Machine-learning estimates for possibly hypothetical materials:

ML-r²SCAN with HSE06 band edges run on Sr3Ga2O6 (I4/mmm), N on O's site, in the growth that favours it most (remark: further charges may be stable) finished: formation energy (charge 0, Fermi level at VBM) = 2.19 eV